Estimated by a model fitted to DFT

formula  symmetry  case  theory  remark  result
SiC  P63mc  Co migration by the interstitial mechanism, 4H, charge +1  ML-estimated DFT-r2SCAN  -  migration barrier 2.22 eV
wurtzite AlN  P63mc  I on N's site next to a vacancy of N  estimated DFT-HSE06  -  binding energy (positive if they attract) (I_N(+2) + v_N(0) → I_N–v_N(+2)) 1.16 eV
α-quartz GeO2  -  complex formed by In on the Ge site and Mg on the Ge site  estimated DFT-HSE06  shallow levels aren't counted  transition level above valence band (+1/0) 0.92 eV
2H-MoS2  P63/mmc  Be on Mo's site next to Te on S's site  ML-DFT-HSE06  -  binding energy (positive if they attract) (Be_Mo(-2) + Te_S(0) → Be_Mo–Te_S(-2)) 0.55 eV
theta-Al2O3  #12  complex formed by Mg on the Al site and Mg on the Al site  ML-DFT-HSE06  shallow levels aren't counted  transition level above valence band (0/-1) 0.74 eV
monoclinic HfO2  P21/c  Ba on Hf's site next to La on Hf's site  estimated DFT-HSE06  -  binding energy (positive if they attract) (Ba_Hf(0) + La_Hf(0) → Ba_Hf–La_Hf(0)) 0.7 eV
InGaZnO4  #10  complex formed by W on the Zn site and a F interstitial, ordered alloy  ML-estimated DFT-HSE06  -  binding energy (positive if they attract) (Fermi level at the valence band's top) 0.2 eV
fluorite-type NiSi2  #225  H interstitial migration  ML-predicted DFT-r2SCAN  -  migration barrier 0.64 eV